This document contains no calculations or measurements, only machine-learned estimates of what each named method would give. Some random noise has been added.

What does ML-estimated HSE06 give for the pair binding strength (energy by which the neutral pair lies below its separate neutral constituents) of one N atom in place of a host O atom adjacent to an interstitial C atom in zircon, ZrSiO4? 3.2 eV.
The ML-estimated HSE06 value of the defect binding energy (pair and separate parts all uncharged, positive means bound) for one B atom in place of a host Al atom and the H-on-As substitution on neighbouring sites in zinc-blende AlAs is about 0.9 eV.
If ML-estimated HSE06 is used for the first-neighbour pair formed by one Se atom in place of a host O atom and the Ga-on-Ge substitution in rutile GeO2, the resulting binding energy (energy released when two neutral defects form a neutral pair) is 0.6 eV.
Based on ML-estimated HSE06, the pair binding energy for rutile TiO2 containing a vacant O site and substitutional Si on the O site as nearest neighbours (remark: all defects neutral) is estimated at -0.38 eV.
Within the ML-estimated HSE06 approximation, the defect-pair binding energy (all species neutral, positive for attraction) for C occupying one Te site with a single vanadium atom replacing Zn as its nearest neighbour in zinc-blende ZnTe takes the value 3.1 eV.
Q: What is the ML-estimated HSE06 neutral binding energy (referenced to the two isolated neutral defects, positive if pairing is favoured) for the 1NN complex of an interstitial Na atom with one Pd atom in an interstitial position in ZnSe? A: 1.0 eV.
[ML-estimated HSE06] The defect-defect binding energy for one Na atom in an interstitial position immediately neighbouring the Br_Se substitutional defect in WSe2 (P63/mmc) (remark: all defects neutral) is 0.0 eV.
[ML-estimated HSE06] The binding energy (neutral pair relative to its separate neutral parts, positive if bound) for one Ru atom in an interstitial position next to the Ru-on-Ge substitution in quartz-type GeO2 is 4.6 eV.
ML-estimated HSE06 | Mo at an interstitial site and a single Pt interstitial in adjacent positions in the SrTiO3 lattice (remark: all defects neutral) | binding energy | 1.4 eV
For a single H interstitial with an interstitial Mn atom as its nearest neighbour in wurtzite ZnO, we find the ML-estimated HSE06 neutral complex binding energy to be about 1.3 eV.
According to ML-estimated HSE06, the neutral-pair binding energy (positive when the pair is more stable than its separate neutral parts) for the F_Te substitutional defect adjacent to Zr at an interstitial site in CdTe equals about 1.3 eV.
As for interstitial Mo in the first coordination shell of a single Cr atom replacing Hf in HfO2 (P21/c), the binding energy (neutral pair relative to its separate neutral parts, positive if bound) with ML-estimated HSE06 comes out at about 5.71 eV.
The ML-estimated HSE06 value of the neutral-pair binding energy (positive when the pair is more stable than its separate neutral parts) for the 1NN complex of the Pd interstitial with substitutional Cl on the Se site in ZnSe is 0.63 eV.
We report the ML-estimated HSE06 complex binding energy (sum of the two neutral formation energies minus that of the neutral pair) for the C_i defect next to a single In atom replacing Si in 3C-SiC as about 0.8 eV.
For the binding energy (energy released when two neutral defects form a neutral pair) of BeO with Se at a site normally held by O sitting right next to the Cl interstitial, ML-estimated HSE06 yields about 0.1 eV.
